These calculated values have been blurred a little, so none is exact.

Using approximate DFT-HSE06, we find that the triple acceptor level (−2/−3) above Ev for B on C's site next to Be on Si's site in 4H-SiC (P63mc) (remark: B_C–Be_Si can rearrange into a lower defect) is 3.4 eV.
Based on approximate DFT-HSE06, the association energy (energy released on pairing) for neutral defects for a N–Sb defect pair (N_i–Sb_Si) in diamond cubic silicon is estimated at about 1.02 eV.
Entry for a vertical LaOCl/WS2 heterostructure of monolayers (remark: this method failed a lab check: barrier for holes): approximate r²SCAN+rVV10 with HSE06 band edges valence band lineup (WS2 measured from LaOCl) = about 1.87 eV.
Question: For As in a void of the film (site 3, with 2 Ti and 6 Si as neighbours) at a contact of amorphous Ti0.50Si0.50 on Si, sample 6, what is the change in electron Schottky barrier height in approximate r²SCAN (VASP, relaxed)? Answer: about -0.2 eV.
Applied to interstitial H next to interstitial O in monoclinic HfO2 (P21/c), approximate DFT-HSE06 gives the transition level (+1/−1) below Ec as about 4.01 eV.
Note that the approximate DFT-HSE06 metastable transition level (−3/−4) below Ec for a vacancy–Ti defect pair (V_Hf–Ti_Hf) in HfSiO4 (hafnium silicate) (I41/amd) (remark: Ti_Hf–v_Hf(-4) may not be converged) is 5.4 eV.
As for Sb for Ge in plane 5 (site 3, with 3 Ge and 1 Si as neighbours) at a contact of amorphous Ti0.50(Si,Ge)0.50 on Si0.5Ge0.5, sample 9, the ΔE_seg (bulk reference) with approximate HSE06 + spin-orbit coupling comes out at -0.29 eV.
The most negative segregation energy that approximate DFT-r2SCAN assigns to Al in Ni at 650 K is about 0.07 eV.
Estimated association energy (energy released on pairing) for C_O[+5] + F_i[−1] ⇌ (C_O-F_i)[+4] for a F–C defect pair (F_i–C_O) in m-hafnium oxide (remark: C_O–F_i(+4) can rearrange into a lower defect; C_O–F_i can rearrange into a lower defect; F_i can rearrange into a lower defect) (approximate DFT-r2SCAN): 2.88 eV.
[approximate DFT-HSE06] The association energy (energy released on pairing) for EF at the CBM for a Zn–Cl defect pair (Zn_Al–Cl_O) in alpha-alumina (R-3c) (remark: the host may rearrange around Cl_O(-1)) is about 0.23 eV.
